Machine-learned estimates follow: all values approximate what the named method would give, and none is a calculation or measurement. Some random noise has been added.

For the Ag(111)/Ru-ended caesium chloride-type RuSi(111) junction incorporating 5.1 atoms of H per square nanometre (remark: not checked against measurements), the separation energy per unit area (after relaxation, impurity kept on the side that minimizes the energy) expected from surrogate r2SCAN is 1.8 J/m2.
Surrogate r2SCAN interface segregation energy (referenced to the dopant inside the semiconductor, negative if the best interface site attracts it) for one C atom in an interstitial position at the amorphous TiZrO4/Ge(001) interface (remark: an idealized interface; a learned potential made the glass): -1.87 eV.
For a system consisting of one Ge atom in place of a host Si atom at the boundary between Si(110) and a film of PtGe2 (remark: an idealized interface), the surrogate r2SCAN segregation energy (final minus initial energy as the dopant leaves the semiconductor interior for the best interface site) is about -0.31 eV.
With the surrogate HSE06 functional, the neutral complex binding energy for the 1NN complex of the H_i defect with an interstitial Ag atom in wurtzite AlN works out to 1.5 eV.
In the surrogate r2SCAN+rVV10 description of the Co(0001)/Ta2O5(100) (B-type pentoxide structure) stack with O impurities at 1.1e15 cm⁻² between the layers (remark: this method failed a lab check: a work of adhesion's change between two substrates), the relaxed separation energy per unit area is 0.67 J/m².
Evaluating the relaxed film-substrate work of separation for the interface between Au(001) and CuAl2-type W2B(101) containing Si at 4.3 atoms per nm² (remark: not checked against measurements) with surrogate r2SCAN gives 1.8 J/m2.
The surrogate HSE06 data give the pair stabilization energy (energy saved by combining two neutral defects into a neutral complex) for a single Mg atom replacing Ga and W on the Ga sublattice on neighbouring sites in InGaAs2 (P-4m2) as 0.67 eV.
The predicted neutral binding energy (referenced to the two isolated neutral defects, positive if pairing is favoured) for a pair of adjacent defects in CdTe (F-43m) comprising P on the Cd sublattice and Si occupying one Te site, using surrogate HSE06, is 2.4 eV.
Surrogate r2SCAN+rVV10 | TiN(001) (rock salt structure) covered first with 1.2e15 atoms/cm² of S and then with Ni(001) (remark: this method has passed no lab check, and failed one on pairs that react) | separation energy per unit area (after relaxation, impurity kept on the side that minimizes the energy) | 1.5 J/m²
For the interface between In(101) and MnP-type NiSi(011) containing 1.18 ML of H (remark: this method has passed no lab check, and failed one on pairs that react), the work of adhesion (energy per area to part the interface into relaxed surfaces, leaving the impurity where the energy is lower) expected from surrogate r2SCAN+rVV10 is 0.38 J/m².
In surrogate r2SCAN, the dopant segregation energy (best interface site relative to the semiconductor interior, negative if the interface is preferred) associated with the Bi-on-Si substitution at an interface site in the ScRh3/Si(110) stack (remark: an idealized interface) is -1.7 eV.
What does surrogate r2SCAN+rVV10 give for the relaxed adhesion energy (work per area to split the interface, minimized over which surface keeps the impurity) of the In(101)/N-ended tungsten carbide-type TaN(0001) interface after the addition of 1 ML of H (remark: this method has passed no lab check, and failed one on pairs that react)? about 0.5 J/m2.
Density functional theory with surrogate HSE06 puts the interstitial detachment energy (cost of moving the added interstitial far from the cluster, all species neutral) for the Ti interstitial attached to a vacancy whose nearest neighbours include three Te in germanium at about 1.6 eV.
